Q: What does ML-r2SCAN+rVV10 give for amorphous titanium boron calcium oxynitride (Ti0.71B0.24Ca0.05O1.354N0.318) (remark: a learned potential made the glass)?
A: The formation energy is -2.8 eV/atom.

Task: estimate the ML-r²SCAN result for Co0.61Ni0.3Zr0.09 amorphous alloy (remark: a learned potential made the glass).
Answer: formation energy 0.0 eV/atom

Q: What does ML-r2SCAN+rVV10 give for a-ZrHfSnOx (Zr:Hf:Sn = 39:31:30) (remark: a learned potential made the glass)?
A: The formation energy is -3.1 eV/atom.

Q: What does ML-r2SCAN+rVV10 give for a-Te0.91Sb0.09 (remark: a learned potential made the glass)?
A: The formation energy is 0.1 eV/atom.

Task: estimate the ML-r2SCAN+rVV10 result for amorphous Sn86Sb14 oxide (remark: a learned potential made the glass).
Answer: formation energy -1.7 eV/atom

Q: What does ML-r2SCAN+rVV10 give for amorphous Ta86Si12Al2 oxide (remark: a learned potential made the glass)?
A: The formation energy is -3.0 eV/atom.

Task: estimate the ML-r2SCAN+rVV10 result for a-La0.62Zn0.38Ox (remark: a learned potential made the glass).
Answer: formation energy -3.0 eV/atom

Task: estimate the ML-r²SCAN result for a-B0.81Ni0.11P0.08 (remark: a learned potential made the glass).
Answer: formation energy 0.1 eV/atom

Task: estimate the ML-r²SCAN result for amorphous W61Ir39 (remark: a learned potential made the glass).
Answer: formation energy 0.1 eV/atom

Q: What does ML-r2SCAN+rVV10 give for a-Al0.55Mg0.33La0.12Ox (remark: a learned potential made the glass)?
A: The formation energy is -3.2 eV/atom.

Task: estimate the ML-r2SCAN+rVV10 result for amorphous Al34La34Hf16Si16 oxide (remark: a learned potential made the glass).
Answer: formation energy -3.5 eV/atom

Task: estimate the ML-r2SCAN+rVV10 result for a-Ge0.52As0.19Se0.17Te0.12 (remark: a learned potential made the glass).
Answer: formation energy 0.0 eV/atom